{"compound": "a-P65H18Zn17 (mass density 1.544 g cm⁻³)", "method": "ML-r²SCAN+rVV10", "remark": "a learned potential made the glass", "formation energy [eV/atom]": 0.01}
{"compound": "amorphous In62P22Y16 oxynitride with 20% N", "method": "ML-r²SCAN+rVV10", "remark": "a learned potential made the glass", "formation energy [eV/atom]": -2.05}
{"compound": "Fe61Ni35Nb4 metallic glass", "method": "ML-r2SCAN", "remark": "a learned potential made the glass", "formation energy [eV/atom]": 0.06}
{"compound": "amorphous In66W14Sn12Si8 oxide", "method": "ML-r²SCAN+rVV10", "remark": "a learned potential made the glass", "formation energy [eV/atom]": -1.97}
{"compound": "amorphous Ge22Se42Te36", "method": "ML-r²SCAN+rVV10", "remark": "a learned potential made the glass", "formation energy [eV/atom]": -0.07}
{"compound": "amorphous Ni44Cr36B20", "method": "ML-r2SCAN", "remark": "a learned potential made the glass", "formation energy [eV/atom]": 0.06}
{"compound": "a-SiO2–Na2O–B2O3–MgO (68.3 mol% SiO2, 12.6 mol% Na2O, 7.2 mol% B2O3, 12 mol% MgO)", "method": "ML-r²SCAN+rVV10", "remark": "a learned potential made the glass", "formation energy [eV/atom]": -2.83}
{"compound": "a-HfO2–TiO2–Nb2O5–Ta2O5 (54.1 mol% HfO2, 28.2 mol% TiO2, 9.4 mol% Nb2O5, 8.2 mol% Ta2O5)", "method": "ML-r²SCAN+rVV10", "remark": "a learned potential made the glass", "formation energy [eV/atom]": -3.38}
{"compound": "a-SrO-Nb2O5 (molar ratio 93.6:6.4)", "method": "ML-r²SCAN+rVV10", "remark": "a learned potential made the glass", "formation energy [eV/atom]": -3.00}
{"compound": "Cu75Si25 metallic glass (mass density 2.176 g cm⁻³)", "method": "ML-r²SCAN+rVV10", "remark": "a learned potential made the glass", "formation energy [eV/atom]": 0.12}
{"compound": "amorphous Zr61Si39 oxide", "method": "ML-r²SCAN+rVV10", "remark": "a learned potential made the glass", "formation energy [eV/atom]": -3.36}
{"compound": "a-Zr35Si27N21C17 (mass density 2.450 g cm⁻³)", "method": "ML-r²SCAN+rVV10", "remark": "a learned potential made the glass", "formation energy [eV/atom]": -0.81}
{"compound": "Fe67B23C10 metallic glass", "method": "ML-r2SCAN", "remark": "a learned potential made the glass", "formation energy [eV/atom]": 0.10}
{"compound": "a-ZnO-Ga2O3-In2O3 (molar ratio 81.7:15.4:3)", "method": "ML-r²SCAN+rVV10", "remark": "a learned potential made the glass", "formation energy [eV/atom]": -1.69}
{"compound": "a-SiO2–Al2O3–B2O3–MgO (61.8 mol% SiO2, 10.9 mol% Al2O3, 10.3 mol% B2O3, 17 mol% MgO)", "method": "ML-r²SCAN+rVV10", "remark": "a learned potential made the glass", "formation energy [eV/atom]": -2.93}
{"compound": "a-SiO2–P2O5–Al2O3 (81 mol% SiO2, 10.7 mol% P2O5, 8.3 mol% Al2O3)", "method": "ML-r²SCAN+rVV10", "remark": "a learned potential made the glass", "formation energy [eV/atom]": -2.86}
{"compound": "a-ZnO-SrO-PbO (molar ratio 38:35:27)", "method": "ML-r²SCAN+rVV10", "remark": "a learned potential made the glass", "formation energy [eV/atom]": -1.98}
{"compound": "a-S46Ga41Te13", "method": "ML-r²SCAN+rVV10", "remark": "a learned potential made the glass", "formation energy [eV/atom]": -0.57}
{"compound": "a-Se34Al24S23In19", "method": "ML-r²SCAN+rVV10", "remark": "a learned potential made the glass", "formation energy [eV/atom]": -0.89}
{"compound": "a-Zr0.8Y0.15La0.05O0.57N0.89", "method": "ML-r²SCAN+rVV10", "remark": "a learned potential made the glass", "formation energy [eV/atom]": -2.45}
{"compound": "a-In2O3–GeO2 (51.5 mol% In2O3, 48.5 mol% GeO2)", "method": "ML-r²SCAN+rVV10", "remark": "a learned potential made the glass", "formation energy [eV/atom]": -1.78}
{"compound": "amorphous Ge35As20Te45", "method": "ML-r²SCAN+rVV10", "remark": "a learned potential made the glass", "formation energy [eV/atom]": 0.07}
{"compound": "a-SiO2–TiO2–La2O3 (49.7 mol% SiO2, 44.4 mol% TiO2, 5.8 mol% La2O3)", "method": "ML-r²SCAN+rVV10", "remark": "a learned potential made the glass", "formation energy [eV/atom]": -3.19}
{"compound": "a-In2O3–SiO2–ZnO (27.4 mol% In2O3, 45.9 mol% SiO2, 26.8 mol% ZnO)", "method": "ML-r²SCAN+rVV10", "remark": "a learned potential made the glass", "formation energy [eV/atom]": -2.23}
{"compound": "a-Te0.69Zr0.31O1.38N0.41", "method": "ML-r²SCAN+rVV10", "remark": "a learned potential made the glass", "formation energy [eV/atom]": -1.65}
{"compound": "a-As56S32Se12", "method": "ML-r²SCAN+rVV10", "remark": "a learned potential made the glass", "formation energy [eV/atom]": -0.01}
{"compound": "amorphous Y oxynitride with 50% N", "method": "ML-r²SCAN+rVV10", "remark": "a learned potential made the glass", "formation energy [eV/atom]": -2.60}
{"compound": "Hf36W30Nb20B14 metallic glass", "method": "ML-r2SCAN", "remark": "a learned potential made the glass", "formation energy [eV/atom]": 0.06}
{"compound": "a-La2O3–Ta2O5–TeO2–ZrO2 (39.3 mol% La2O3, 39.3 mol% Ta2O5, 14.3 mol% TeO2, 7.1 mol% ZrO2)", "method": "ML-r²SCAN+rVV10", "remark": "a learned potential made the glass", "formation energy [eV/atom]": -3.28}
{"compound": "a-Si0.6Al0.24Mg0.09Hf0.07O0.22N1.05", "method": "ML-r²SCAN+rVV10", "remark": "a learned potential made the glass", "formation energy [eV/atom]": -1.50}
{"compound": "amorphous Se49Al27Si17Zn7 oxide", "method": "ML-r²SCAN+rVV10", "remark": "a learned potential made the glass", "formation energy [eV/atom]": -1.97}
{"compound": "a-SiO2–Ta2O5–HfO2 (47.3 mol% SiO2, 21.2 mol% Ta2O5, 31.5 mol% HfO2)", "method": "ML-r²SCAN+rVV10", "remark": "a learned potential made the glass", "formation energy [eV/atom]": -3.14}